Estimated by a model fitted to DFT

estimated HSE06 run on c-BN, magnesium atom occupying a boron lattice site adjacent to a copper atom occupying a boron lattice site finished: binding energy (positive if they attract) (between neutral defects) = 1.04 eV